Surrogate-model predictions

Task: estimate the ML-r2SCAN+rVV10 result for cubic ZnTe (100)/orthorhombic BiInO3 (110).
Answer: ideal work of separation 0.85 J/m^2

Q: What does ML-r2SCAN+rVV10 give for cubic ScAl3 (100)/orthorhombic SrHfO3 (010) (remark: this method failed a lab check: work of separation)?
A: The ideal work of separation is 1.76 J/m^2.

Q: What does ML-r2SCAN+rVV10 give for cubic Nb3Ge (100)/tetragonal Ba2ZrS4 (001) (remark: this method failed a lab check: work of separation)?
A: The ideal work of separation is 1.83 J/m^2.

Task: estimate the ML-r2SCAN+rVV10 result for Pb (001) deposited on B-terminated TaB2 (0001) (remark: this method has passed no lab check, and failed one on pairs that react).
Answer: ideal work of separation 1.29 J/m^2

Task: estimate the ML-r2SCAN+rVV10 result for Ir(111) on NaTaO3(001) (orthorhombic perovskite structure) (remark: this method failed a lab check: a work of adhesion's change between two substrates).
Answer: ideal work of separation 1.03 J/m^2

Task: estimate the ML-r2SCAN+rVV10 result for cubic LaPd3 (110)/monoclinic SrBi2O4 (100) (remark: this method failed a lab check: work of separation).
Answer: ideal work of separation 1.23 J/m^2

Q: What does ML-r2SCAN+rVV10 give for hexagonal Zr5Al3C (10-11)/tetragonal TaO2 (100)?
A: The ideal work of separation is 2.22 J/m^2.

Task: estimate the ML-r2SCAN+rVV10 result for tetragonal NbAs (001)/monoclinic HfS3 (001) (remark: this method failed a lab check: work of separation).
Answer: ideal work of separation 3.16 J/m^2

Q: What does ML-r2SCAN+rVV10 give for Pm-3m ZrRh3(110) on R-3m PtCoO2(0001)?
A: The ideal work of separation is 5.34 J/m^2.

Q: What does ML-r2SCAN+rVV10 give for Im-3m K(100) on I4/m Hf5Te4(110)?
A: The ideal work of separation is 0.41 J/m^2.

Task: estimate the ML-r2SCAN+rVV10 result for P4/nmm CaHBr(001) on I4/mcm SrS2(112).
Answer: ideal work of separation 0.26 J/m^2

Q: What does ML-r2SCAN+rVV10 give for rhombohedral Ti8C5 (01-12)/orthorhombic ScGe2 (010)?
A: The ideal work of separation is 2.75 J/m^2.

Q: What does ML-r2SCAN+rVV10 give for Os (0001) deposited on O-terminated PdCoO2 (0001) (remark: this method has passed no lab check, and failed one on pairs that react)?
A: The ideal work of separation is 3.36 J/m^2.

Task: estimate the ML-r2SCAN+rVV10 result for cubic GaP (111)B/cubic Cs2TeCl6 (111).
Answer: ideal work of separation 0.45 J/m^2

Q: What does ML-r2SCAN+rVV10 give for Pm-3m TiRu(110) on Im-3 IrAs3(110) (remark: this method failed a lab check: work of separation)?
A: The ideal work of separation is 3.25 J/m^2.

Q: What does ML-r2SCAN+rVV10 give for P6/mmm TaB2(0001) on P21/c TaON(100) (remark: this method failed a lab check: work of separation)?
A: The ideal work of separation is 2.97 J/m^2.

Q: What does ML-r2SCAN+rVV10 give for Pnma SrRuO3(100) on F-43m GaAs(110) (remark: this method failed a lab check: work of separation)?
A: The ideal work of separation is 1.59 J/m^2.

Task: estimate the ML-r2SCAN+rVV10 result for cubic LaTe (100)/monoclinic TaSb2 (20-1).
Answer: ideal work of separation 1.42 J/m^2

Task: estimate the ML-r2SCAN+rVV10 result for rhombohedral Pd20Te7 (11-20)/hexagonal Ru (10-11).
Answer: ideal work of separation 3.59 J/m^2

Task: estimate the ML-r2SCAN+rVV10 result for P63/m Nb3S4(11-20) on P63/mmc Zr(0001).
Answer: ideal work of separation 2.78 J/m^2

Q: What does ML-r2SCAN+rVV10 give for hexagonal MoP (10-10)/cubic Nb (110)?
A: The ideal work of separation is 4.6 J/m^2.

Task: estimate the ML-r2SCAN+rVV10 result for Ga (010) deposited on Ta2Si (112) (remark: this method has passed no lab check, and failed one on pairs that react).
Answer: ideal work of separation 2.9 J/m^2

Task: estimate the ML-r2SCAN+rVV10 result for cubic Bi2Ru2O7 (100)/rhombohedral B6O (01-12) (remark: this method failed a lab check: work of separation).
Answer: ideal work of separation 3.63 J/m^2

Q: What does ML-r2SCAN+rVV10 give for tetragonal Ba2Nb5O9 (001)/cubic BeTe (110) (remark: this method failed a lab check: work of separation)?
A: The ideal work of separation is 0.74 J/m^2.

Q: What does ML-r2SCAN+rVV10 give for tetragonal TiAl3 (001)/monoclinic ZrTe3 (001)?
A: The ideal work of separation is 1.82 J/m^2.

Q: What does ML-r2SCAN+rVV10 give for hexagonal Ru2B3 (10-10)/tetragonal CrO2 (100)?
A: The ideal work of separation is 2.69 J/m^2.

Q: What does ML-r2SCAN+rVV10 give for Li (110) deposited on Mo-terminated Mo3Si (001) (remark: this method has passed no lab check, and failed one on pairs that react)?
A: The ideal work of separation is 2.12 J/m^2.

Task: estimate the ML-r2SCAN+rVV10 result for tetragonal BaS3 (001)/rhombohedral NaHF2 (01-12).
Answer: ideal work of separation 0.27 J/m^2

Task: estimate the ML-r2SCAN+rVV10 result for orthorhombic TaVO5 (100)/rhombohedral MgAl2Se4 (0001).
Answer: ideal work of separation 0.14 J/m^2

Task: estimate the ML-r2SCAN+rVV10 result for tetragonal Cu2ZnSnS4 (100)/cubic K3OI (100).
Answer: ideal work of separation 1.18 J/m^2

Task: estimate the ML-r2SCAN+rVV10 result for hexagonal Be (0001)/hexagonal V2AlC (0001).
Answer: ideal work of separation 4.78 J/m^2

Task: estimate the ML-r2SCAN+rVV10 result for tetragonal Cs2HgO2 (110)/orthorhombic LiC (101).
Answer: ideal work of separation 0.74 J/m^2